Machine-learning estimates, not calculations

At the ML-HSE06 level, Na on Al moving with a neighbouring V_Al with charge -5 in θ-Al2O3 shows a rate-limiting migration barrier of 2.54 eV.

At the ML-predicted HSE06 level, the As_C-Na_i complex in diamond (remark: shallow levels aren't counted) shows a thermodynamic charge transition level (+2/+1) from the valence band of 3.44 eV.

At the surrogate HSE06 level, Ag on Hf's site next to S on O's site in monoclinic HfO2 [P21/c] shows a binding energy of the +1 complex of 3.91 eV.

At the ML-predicted r2SCAN level, H in interstitial configuration with charge +1 in ZnTe [F-43m] (zinc-blende) shows a hopping barrier for long-range diffusion of 0.48 eV.

According to surrogate HSE06, the In_Ga-C_i complex in zinc-blende GaAs (remark: shallow levels aren't counted) has a 0/-1 level relative to the VBM of 1.1 eV.

At the estimated HSE06 level, As on C's site next to Se on Si's site in 4H-SiC shows an association energy for As_C(+1) + Se_Si(+1) → As_C–Se_Si(+2) of -0.19 eV.

According to ML-HSE06, a complex of Ga on the B site and interstitial Cl in h-BN (remark: shallow levels aren't counted) has an energy of the +1/-1 transition above the valence band top of 3.22 eV.

According to estimated HSE06, Ni on the In site next to Sr on the In site in zinc-blende InP has a binding energy of the complex formed via Ni_In(0) + Sr_In(-1) → Ni_In–Sr_In(-1) of 0.32 eV.

At the ML-HSE06 level, the first-neighbour pair formed by substitutional N on the O site and the Cr_i defect in wurtzite ZnO shows an association energy for N_O(0) + Cr_i(+2) → N_O–Cr_i(+2) of 1.58 eV.

According to ML-estimated HSE06, the Ga_O substitutional defect as a nearest neighbour of Mo substituting for Ti in tetragonal SrTiO3 [I4/mcm] has a reaction energy gain for Ga_O(+3) + Mo_Ti(+2) → Ga_O–Mo_Ti(+5) of -0.05 eV.

According to ML-estimated r2SCAN, the +3 state of the Co interstitial in monoclinic ZrO2 has a migration enthalpy of 3.45 eV.

According to ML-HSE06, the nearest-neighbour pair of a single K interstitial and one Fe atom in place of a host Al atom in wurtzite AlN has a binding energy with the Fermi level at mid-gap of 0.43 eV.

At the estimated HSE06 level, Ta(i), q = +2 in MoS2 [P63/mmc] (bulk 2H) shows a diffusion barrier of 1.56 eV.

According to ML-estimated HSE06, Be on Zr's site next to In on Hf's site in Hf0.5Zr0.5O2 in hafnia's polar orthorhombic form, with Hf and Zr in alternate (001) planes (remark: shallow levels aren't counted) has a thermodynamic -1/-3 level above the valence band of 1.72 eV.

At the ML-HSE06 level, the Ag_Ca-S_F complex in fluorite CaF2 shows a binding energy associated with Ag_Ca(-1) + S_F(+1) → Ag_Ca–S_F(0) of 1.66 eV.

According to estimated r2SCAN, I_O bound to a nearest-neighbour O vacancy in charge state +1 in quartz-type GeO2 has a migration barrier of 3.49 eV.